Approximate values from a learned model for possibly hypothetical materials (not calculations).

Cu2MgSnSe4 [I-42m], (001) surface, from the bulk band edges by ML-HSE06 hybrid DFT → VBM depth below vacuum 5.4 eV
CoAl(110) on Li2O(111) (antifluorite structure) by ML-r2SCAN+rVV10 with HSE06 band edges → barrier height ΦBn 5.3 eV
CdSeO₄ [Pmn2₁] by ML-r2SCAN meta-GGA → K0 57 GPa
junction between Al₀.₆₈₇₅In₀.₃₁₂₅N and In₀.₂₅Al₀.₅Ga₀.₂₅N, coherently strained to (0001)-oriented GaN by ML-HSE06 + SOC (remark: this method failed a lab check) → band offset VBM(In₀.₃₁₂₅Al₀.₆₈₇₅N) − VBM(In₀.₂₅Al₀.₅Ga₀.₂₅N) 0.0 eV
glassy aluminum tin zinc oxide (Al₀.₅₂Sn₀.₃₃Zn₀.₁₅O₁.₅₉) by ML-r2SCAN+rVV10 (remark: a learned potential made the glass) → Young's modulus 141 GPa
C₁₂H₁₁FeNO₅S [P1̄], (11̄0) surface plane, from the bulk band edges by ML-r2SCAN meta-GGA → VBM depth below vacuum 5.0 eV
Sr₂Ca₆Ru intermetallic [Fm3̄m] by ML-r2SCAN meta-GGA → modulus of rigidity (G) 9 GPa
Cd₂TeSe [Pmc2₁] by ML-r2SCAN meta-GGA → heat of formation -0.6 eV atom⁻¹